Estimated by a model fitted to DFT

At the ML-r²SCAN+rVV10 level, Cu2HgSiS4(010)/Ba3Nb2O8(01-12) shows a W_sep of 0.58 J m-2. At the ML-r²SCAN+rVV10 level, Sr2Ru3O10(10-1)/Si(100) (remark: this method failed a lab check: work of separation) shows a W_sep of 3.77 J m-2. At the ML-r²SCAN+rVV10 level, Fd-3m YIr2(100) on Fd-3m YPt2(100) shows a W_sep of 4.96 J m-2. According to ML-r²SCAN+rVV10, Fm-3m ZrO2(110) on P-6m2 GaSe(0001) has a W_sep of 0.47 J m-2. According to ML-r²SCAN+rVV10, Pmn21 Cu3AsS4(010) on Pmn21 AgCu2PS4(010) has a W_sep of 0.7 J m-2. According to ML-r²SCAN+rVV10, Fm-3m PrH2(111) on F-43m SiGe(110) (remark: this method failed a lab check: work of separation) has a W_sep of 1.8 J m-2. At the ML-r²SCAN+rVV10 level, Yb(100)/RbO(011) (remark: this method failed a lab check: work of separation) shows a W_sep of 0.37 J m-2. According to ML-r²SCAN+rVV10, Ni2Ge(100)/NaRhO2(0001) (remark: this method failed a lab check: work of separation) has a W_sep of 0.98 J m-2. According to ML-r²SCAN+rVV10, RuSb2(110)/AlGaAs2(100) [zincblende (110)] has a W_sep of 0.86 J m-2. According to ML-r²SCAN+rVV10, Ni2B(110)/α-W(110) has a W_sep of 5.22 J m-2. At the ML-r²SCAN+rVV10 level, InGaSb2(112) [zincblende (110)]/TlI(001) shows a W_sep of 0.46 J m-2. At the ML-r²SCAN+rVV10 level, R-3c RhF3(01-12) on Fm-3m Mg2Sn(111) shows a W_sep of 2.39 J m-2. According to ML-r²SCAN+rVV10, Pnma IrSi(010) on Fm-3m PtSn2(110) has a W_sep of 2.28 J m-2. At the ML-r²SCAN+rVV10 level, Pm-3m LiTl(110) on Fm-3m Cs2ZrCl6(110) (remark: this method failed a lab check: work of separation) shows a W_sep of 0.27 J m-2. According to ML-r²SCAN+rVV10, VIr3(110)/Na2Se(110) (remark: this method failed a lab check: work of separation) has a W_sep of 1.54 J m-2. At the ML-r²SCAN+rVV10 level, LaCu2(10-11)/SrMg(100) shows a W_sep of 1.63 J m-2.